Estimated by a model fitted to DFT

zinc-blende GaAs (F-43m), complex of the H_i defect and Ta on the Ga sublattice at nearest-neighbour separation; ML-estimated HSE06 (remark: shallow levels aren't counted); 0/-1 charge-state transition energy above the VBM: 1.29 eV
HfO2 (Pca21), Na on the Hf site paired with a Hf_i interstitial; ML-estimated HSE06 (remark: shallow levels aren't counted); position of the 0/-1 level above the VBM: 4.57 eV
monoclinic ZrO2 (P21/c), Ti_Zr-Cu_i pair; surrogate HSE06 (remark: shallow levels aren't counted); ε(+3/+2) − E_V: 0.64 eV
alpha-quartz SiO2 (P3221), Be-on-Si substitution directly beside S substituting for O; ML-predicted HSE06 (remark: shallow levels aren't counted); ε(+1/0) referenced to the valence band edge: 2.3 eV
silicon, K_i-N_i complex; ML-HSE06 (remark: shallow levels aren't counted); +1/0 charge-state transition energy above the VBM: 0.31 eV
rhombohedral LaAlO3 (R-3c), empty O lattice site as a nearest neighbour of the Co interstitial; ML-HSE06 (remark: shallow levels aren't counted); transition level above valence band (+4/+3): 1.87 eV
tetragonal SrTiO3 (I4/mcm), complex of B on the Sr site and Se at an O site; ML-predicted HSE06 (remark: shallow levels aren't counted); thermodynamic +8/+7 level above the valence band: 0.16 eV
molybdenite (molybdenum(IV) sulfide) (P6_3/mmc, no. 194), missing Mo atom paired with the vanadium interstitial; surrogate HSE06 (remark: shallow levels aren't counted); transition level above valence band (0/-1): 0.48 eV
θ-Al2O3, P on O's site next to Sn on Al's site; ML-predicted HSE06 (remark: shallow levels aren't counted); +1/0 ionization level above the VBM: 2.16 eV
β-Ga2O3, Mn_Ga substitution paired with interstitial oxygen; estimated HSE06 (remark: shallow levels aren't counted); energy of the +3/+2 transition above the valence band top: 0.09 eV
wurtzite GaN, nearest-neighbor pair of a Ti atom occupying a Ga site and O in place of one N atom; estimated HSE06 (remark: shallow levels aren't counted); transition level above valence band (+2/+1): 2.03 eV
bixbyite In2O3, As on In's site next to interstitial C; surrogate HSE06 (remark: shallow levels aren't counted); energy of the +4/+2 transition above the valence band top: 1.51 eV